Surrogate-model predictions

## Fm-3m Cu (111) on top of Fm-3m MgS (100)
ML-estimated r²SCAN+rVV10 results
remark: this method failed a lab check: work of separation
work of separation: 0.9 J/m^2

## P312 SrGeTeO$_{6}$ (11-22) on top of F-43m GaSb (111)B
ML-estimated r²SCAN+rVV10 results
work of separation: 1.3 J/m^2

## Fm-3m Ni (111) on top of Pnma NiSi (001)
ML-estimated r²SCAN+rVV10 results
work of separation: 3.9 J/m^2

## Ti-terminated tetragonal perovskite-type PbTiO$_{3}$ (100)–Ce (111) interface
ML-estimated r²SCAN+rVV10 results
remark: this method failed a lab check: a work of adhesion's change between two substrates
work of separation: 2.4 J/m^2

## I41/amd Mo2N(101) on P4/nmm LaCuOSe(100)
ML-estimated r²SCAN+rVV10 results
remark: this method failed a lab check: work of separation
work of separation: 2.9 J/m^2

## spinel-type MgAl$_{2}$O$_{4}$ (001)–AgMg (110) interface
ML-estimated r²SCAN+rVV10 results
remark: this method failed a lab check: a work of adhesion's change between two substrates
work of separation: 0.5 J/m^2

## F-43m BeS (110) on top of Fm-3m GeTe (110)
ML-estimated r²SCAN+rVV10 results
work of separation: 0.3 J/m^2

## Fm-3m CoSi$_{2}$ (110) on top of P6$_{3}$/mmc Pt$_{2}$Si$_{3}$ (0001)
ML-estimated r²SCAN+rVV10 results
work of separation: 2.8 J/m^2

## Fd-3m ZrW2(111) on Pnnm CrB4(001)
ML-estimated r²SCAN+rVV10 results
work of separation: 5.6 J/m^2

## Pnma Ir$_{2}$Si (001) on top of Fm-3m Ca (111)
ML-estimated r²SCAN+rVV10 results
work of separation: 3.1 J/m^2

## I-4 BPO$_{4}$ (100) on top of Cmcm YBO$_{3}$ (100)
ML-estimated r²SCAN+rVV10 results
work of separation: 0.9 J/m^2

## P-6m2 MoP (10-10) on top of Fm-3m TaC (100)
ML-estimated r²SCAN+rVV10 results
work of separation: 2.2 J/m^2

## Fm-3m Rh$_{2}$P (110) on top of P6$_{3}$/mmc Hf (10-11)
ML-estimated r²SCAN+rVV10 results
work of separation: 4.2 J/m^2

## Fd-3m LaNi$_{2}$ (100) on top of P2$_{1}$ HfZrO$_{4}$ (001) [ferroelectric hafnia (100)]
ML-estimated r²SCAN+rVV10 results
remark: this method failed a lab check: work of separation
work of separation: 2.1 J/m^2

## Fd-3m LaNi$_{2}$ (100) on top of Pnma SrNbO$_{3}$ (010)
ML-estimated r²SCAN+rVV10 results
work of separation: 2.2 J/m^2

## Fm-3m HoS (100) on top of R3m NiS (11-20)
ML-estimated r²SCAN+rVV10 results
work of separation: 1.8 J/m^2